Learned estimates of DFT results for possibly hypothetical materials (not simulated directly)

1. amorphous SiO2/HfO2 with an oxide layer of 75% Tc and 25% V: ML-r2SCAN meta-GGA (remark: a learned potential made the glass; this method failed a lab check; the HfO2 is largely crystalline) threshold voltage shift ΔVth -0.202 V
2. SiO2/HfO2 (amorphous, oxide dipole layer with Na/Mo = 75/25): ML-r2SCAN meta-GGA (remark: a learned potential made the glass; this method failed a lab check; the HfO2 is largely crystalline) threshold voltage shift ΔVth -1.397 V
3. SiO2/HfO2 (amorphous, oxide dipole layer with Ca/Tc = 50/50): ML-r2SCAN meta-GGA (remark: a learned potential made the glass; this method failed a lab check; the HfO2 is largely crystalline) threshold voltage shift ΔVth -0.570 V
4. SiO2/HfO2 (amorphous, oxide dipole layer with Co/Ba = 75/25): ML-r2SCAN meta-GGA (remark: a learned potential made the glass; this method failed a lab check; the HfO2 is largely crystalline) threshold voltage shift ΔVth -0.715 V
5. SiO2/HfO2 (amorphous, oxide dipole layer with Sr/Mg = 50/50): ML-r2SCAN meta-GGA (remark: a learned potential made the glass; this method failed a lab check; the HfO2 is largely crystalline) threshold voltage shift ΔVth -0.830 V
6. SiO2/HfO2 (amorphous, oxide dipole layer with Na/Ac = 75/25): ML-r2SCAN meta-GGA (remark: a learned potential made the glass; this method failed a lab check; the HfO2 is largely crystalline) threshold voltage shift ΔVth -1.414 V
7. SiO2/HfO2 (amorphous, oxide dipole layer with Th/Pm = 75/25): ML-r2SCAN meta-GGA (remark: a learned potential made the glass; this method failed a lab check; the HfO2 is largely crystalline) threshold voltage shift ΔVth -0.420 V
8. SiO2/HfO2 (amorphous, oxide dipole layer with Bi/La = 50/50): ML-r2SCAN meta-GGA (remark: a learned potential made the glass; this method failed a lab check; the HfO2 is largely crystalline) threshold voltage shift ΔVth -0.713 V
9. SiO2/HfO2 (amorphous, oxide dipole layer with Ga/Pb = 75/25): ML-r2SCAN meta-GGA (remark: a learned potential made the glass; this method failed a lab check; the HfO2 is largely crystalline) threshold voltage shift ΔVth -0.269 V
10. amorphous SiO2/HfO2 with an oxide layer of 50% Ac and 50% Al: ML-r2SCAN meta-GGA (remark: a learned potential made the glass; this method failed a lab check; the HfO2 is largely crystalline) threshold voltage shift ΔVth -0.337 V
11. SiO2/HfO2 (amorphous, oxide dipole layer with Pm/Ga = 75/25): ML-r2SCAN meta-GGA (remark: a learned potential made the glass; this method failed a lab check; the HfO2 is largely crystalline) threshold voltage shift ΔVth -0.436 V
12. SiO2/HfO2 (amorphous, oxide dipole layer with Ag/Ta = 50/50): ML-r2SCAN meta-GGA (remark: a learned potential made the glass; this method failed a lab check; the HfO2 is largely crystalline) threshold voltage shift ΔVth -0.670 V
13. amorphous SiO2/HfO2 with an oxide layer of 75% Sr and 25% Te: ML-r2SCAN meta-GGA (remark: a learned potential made the glass; this method failed a lab check; the HfO2 is largely crystalline) threshold voltage shift ΔVth -1.024 V
14. amorphous SiO2/HfO2 with an oxide layer of 50% Bi and 50% Dy: ML-r2SCAN meta-GGA (remark: a learned potential made the glass; this method failed a lab check; the HfO2 is largely crystalline) threshold voltage shift ΔVth -0.578 V
15. SiO2/HfO2 (amorphous, oxide dipole layer with Ge/V = 75/25): ML-r2SCAN meta-GGA (remark: a learned potential made the glass; this method failed a lab check; the HfO2 is largely crystalline) threshold voltage shift ΔVth -0.131 V
16. SiO2/HfO2 (amorphous, oxide dipole layer with Li/Dy = 75/25): ML-r2SCAN meta-GGA (remark: a learned potential made the glass; this method failed a lab check; the HfO2 is largely crystalline) threshold voltage shift ΔVth -0.763 V
17. a-SiO2/PO_x/a-HfO2 (10.9×10¹⁴ P atoms/cm² in the interlayer): ML-r2SCAN meta-GGA (remark: a learned potential made the glass; this method failed a lab check; the HfO2 is largely crystalline) threshold voltage shift ΔVth -0.478 V
18. SiO2/HfO2 (amorphous, oxide dipole layer with W/Tb = 75/25): ML-r2SCAN meta-GGA (remark: a learned potential made the glass; this method failed a lab check; the HfO2 is largely crystalline) threshold voltage shift ΔVth -0.210 V
19. SiO2/HfO2 (amorphous, oxide dipole layer with Rb/Nb = 50/50): ML-r2SCAN meta-GGA (remark: a learned potential made the glass; this method failed a lab check; the HfO2 is largely crystalline) threshold voltage shift ΔVth -1.219 V
20. a-SiO2/HgO_x/a-HfO2 (3.6×10¹⁴ Hg atoms/cm² in the interlayer): ML-r2SCAN meta-GGA (remark: a learned potential made the glass; this method failed a lab check; the HfO2 is largely crystalline) threshold voltage shift ΔVth -0.661 V
21. amorphous SiO2/HfO2 with an oxide layer of 50% Be and 50% Y: ML-r2SCAN meta-GGA (remark: a learned potential made the glass; this method failed a lab check; the HfO2 is largely crystalline) threshold voltage shift ΔVth -0.192 V
22. SiO2/HfO2 (amorphous, oxide dipole layer with Bi/Sr = 50/50): ML-r2SCAN meta-GGA (remark: a learned potential made the glass; this method failed a lab check; the HfO2 is largely crystalline) threshold voltage shift ΔVth -1.039 V
23. a-SiO2/(Al,Zr)Ox/a-HfO2 (interlayer with Al:Zr = 50:50 and 10.9×10¹⁴ cations cm⁻²): ML-r2SCAN meta-GGA (remark: a learned potential made the glass; this method failed a lab check; the HfO2 is largely crystalline) threshold voltage shift ΔVth 0.038 V
24. amorphous SiO2/HfO2 with an oxide layer of 75% Gd and 25% In: ML-r2SCAN meta-GGA (remark: a learned potential made the glass; this method failed a lab check; the HfO2 is largely crystalline) threshold voltage shift ΔVth -0.368 V